Estimates, from a fitted model

Columns: ML-estimated bandgap [eV]; ML-estimated volume per atom [Å³]; ML-estimated Young's modulus E [GPa]
MoS₁.₄₆O₀.₅₄ is 1.82 16.57 111
LiYTe₂ (#156) is 1.80 29.2 46.7
In1.1Sb0.9S0.15 is 0.19 32.5 52
GaSb₀.₁P₀.₉ is 1.95 21.0 127
PrCd₈Si₀.₂Se₄.₈ is 0.87 25.3 52
Rb₃Na₂Ga₃H₁₄ is 5.04 15.94 21.9
Ag₂Cd₀.₉Pt₀.₁SI₂ is 2.16 30.0 21.0
Tl₂HgSbSe₄ is 1.18 28.1 26.6
Cs₄CdI₆ is 4.22 48.4 13.3
RbSiSbO4 is 4.36 17.00 56
OsGeSe3 is 0.91 21.3 73
GaAs₀.₇₉Bi₀.₂₁ is 0.49 24.2 94
palladium monochloride (#225) is 1.47 20.0 33.4
Cs₂Sn(PS₃)₂ is 2.78 29.2 20.4
Eu₀.₂Ni₀.₈Bi₂S₄ is 0.77 22.8 53
Ag₂Hg₂.₇₅Cd₀.₂₅Ge₂S₈ is 2.01 23.1 44.7